Estimates for ideal, clean interfaces

1. Fd-3m Si(100) on I-42d ZnSiAs2(100): estimated r2SCAN+rVV10 work of separation 1.7 J/m²
2. Fe(110)/CuMnAs(100): estimated r2SCAN+rVV10 work of separation 3.5 J/m²
3. P63/mmc Zn(0001) on Pm-3m Fe4N(111): estimated r2SCAN+rVV10 work of separation 3.4 J/m²
4. SnF<sub>4</sub>(001)/MgGeAs<sub>2</sub>(100): estimated r2SCAN+rVV10 work of separation 0.7 J/m²
5. Fm-3m Ir(100) on R-3 Ba2BiSbO6(01-12): estimated r2SCAN+rVV10 (remark: this method failed a lab check: work of separation) work of separation 1 J/m²
6. Ru<sub>5</sub>Si<sub>3</sub>(100)/PbBr<sub>2</sub>(001): estimated r2SCAN+rVV10 (remark: this method failed a lab check: work of separation) work of separation 1.1 J/m²
7. P41212 MgAs4(101) on F-43m AlAs(110): estimated r2SCAN+rVV10 work of separation 1 J/m²
8. Y<sub>3</sub>Ge<sub>4</sub>(001)/Ba<sub>3</sub>Nb<sub>2</sub>O<sub>8</sub>(0001): estimated r2SCAN+rVV10 (remark: this method failed a lab check: work of separation) work of separation 1.1 J/m²
9. LaPb<sub>3</sub>(100)/Zr<sub>3</sub>Al<sub>3</sub>C<sub>5</sub>(0001): estimated r2SCAN+rVV10 work of separation 1.8 J/m²
10. HfB<sub>2</sub>(11-20)/monoclinic HfO<sub>2</sub>(10-1): estimated r2SCAN+rVV10 (remark: this method failed a lab check: work of separation) work of separation 2.9 J/m²
11. SrCaGe(001)/InP(111)A: estimated r2SCAN+rVV10 work of separation 1.3 J/m²
12. Bi<sub>2</sub>Te<sub>2</sub>Se(0001)/CaF<sub>2</sub>(111): estimated r2SCAN+rVV10 work of separation 0.2 J/m²
13. Fm-3m PbSe(111) on F-43m AlSb(111)A: estimated r2SCAN+rVV10 work of separation 1.1 J/m²
14. TaVO<sub>5</sub>(100)/InPO<sub>4</sub>(010): estimated r2SCAN+rVV10 work of separation 1.4 J/m²
15. BiFeO<sub>3</sub>(11-20)/CdP<sub>2</sub>(100): estimated r2SCAN+rVV10 work of separation 1.1 J/m²
16. Pt(100)/Ta<sub>2</sub>C(0001): estimated r2SCAN+rVV10 work of separation 7 J/m²
17. cubic HfW2 (110)/tetragonal Cu2ZnGeS4 (110): estimated r2SCAN+rVV10 (remark: this method failed a lab check: work of separation) work of separation 3 J/m²
18. ferroelectric orthorhombic HfO2 (210) on top of rhombohedral LiCoO2 (0001): estimated r2SCAN+rVV10 work of separation 2 J/m²
19. Zr<sub>3</sub>AlN(021)/Ba<sub>2</sub>HfS<sub>4</sub>(001): estimated r2SCAN+rVV10 (remark: this method failed a lab check: work of separation) work of separation 1.3 J/m²
20. P42/mnm MoO2(100) on R-3c IrF3(0001): estimated r2SCAN+rVV10 (remark: this method failed a lab check: work of separation) work of separation 1.4 J/m²
21. ThN(100)/YB<sub>2</sub>(10-11): estimated r2SCAN+rVV10 work of separation 1.7 J/m²
22. Nb<sub>5</sub>Se<sub>4</sub>(110)/PdHg(110): estimated r2SCAN+rVV10 work of separation 1.2 J/m²
23. TbVO<sub>4</sub>(110)/CaGeN<sub>2</sub>(101): estimated r2SCAN+rVV10 work of separation 1.5 J/m²
24. monoclinic MoO<sub>2</sub>(100)/hexagonal MoS<sub>2</sub>(0001): estimated r2SCAN+rVV10 (remark: this method failed a lab check: work of separation) work of separation 0.6 J/m²